Estimated by a model fitted to DFT

| formula | functional | remark | work of separation [J m⁻²] |
|---|---|---|---|
| Ti(0001) on YOF(0001) (rhombohedral oxyfluoride structure) | ML-estimated r2SCAN+rVV10 | this method failed a lab check: a work of adhesion's change between two substrates | 0.93 |
| orthorhombic BaPd(010) on a cubic Laves phase NdMg₂(111) substrate | ML-estimated r2SCAN+rVV10 | - | 1.08 |